Surrogate-model predictions

- monoclinic ZrO2, F_O-Cu_i pair: estimated HSE06 binding energy in the neutral charge state 1.1 eV
- zinc-blende ZnS, nearest-neighbor pair of Si substituting for Zn and Mg in place of one Zn atom: ML-HSE06 binding energy (positive if they attract) (Mg_Zn(0) + Si_Zn(+2) → Mg_Zn–Si_Zn(+2)) 0.11 eV
- rutile SnO2, complex of Sc at a Sn site and Si at a Sn site: estimated HSE06 binding energy when E_F lies at the valence band's top 0.6 eV
- monoclinic HfO2, complex of substitutional Fe on the Hf sublattice and Si at a Hf site: ML-estimated HSE06 binding energy (positive if they attract) (Fe_Hf(-2) + Si_Hf(0) → Fe_Hf–Si_Hf(-2)) 0.47 eV
- Hf0.5Zr0.5O2 in hafnia's polar orthorhombic form, with Hf and Zr in alternate (001) planes, Mg_Zr substitutional defect adjacent to one Ge atom in place of a host Zr atom: surrogate HSE06 charge-neutral pair binding energy 0.89 eV
- InGaZnO4 [P2/m], F on the O sublattice paired with As on the Zn sublattice at nearest-neighbour distance, an ordered alloy: ML-estimated HSE06 binding energy, neutral complex from neutral partners -0.11 eV
- zinc-blende InP, I_P-H_i pair: ML-predicted HSE06 charge-conserving binding energy for I_P(+2) + H_i(+1) → I_P–H_i(+3) -0.62 eV
- α-Al2O3, nearest-neighbor pair of interstitial Cu and Fe substituting for Al: ML-estimated HSE06 binding energy (positive if they attract) (Fe_Al(-1) + Cu_i(-1) → Fe_Al–Cu_i(-2)) 1.18 eV